Machine-learning estimates for possibly hypothetical materials (not simulated directly)

## Mg<sub>2</sub>HgF<sub>6</sub> (P-31m, trigonal)
ML-DFT-r2SCAN results
ion-clamped dielectric constant: 2.3

## K<sub>2</sub>BeTiO<sub>4</sub> (P2<sub>1</sub>/c, monoclinic)
ML-DFT-HSE06 results
ion-clamped dielectric constant: 2.8

## Cr2S3 (P-31c)
ML-DFT-HSE06 results
ion-clamped dielectric constant: 10

## Ca<sub>5</sub>Ge<sub>5</sub>I<sub>18</sub>Cl<sub>12</sub> (Pm, monoclinic)
ML-DFT-HSE06 results
ion-clamped dielectric constant: 3.4